Estimates for ideal, clean interfaces

With surrogate r²SCAN+rVV10, we obtain for I-4 Ti3Ge (110)/Im-3m Li (110) a work per unit area to separate the interface into two free surfaces of 1.67 J/m².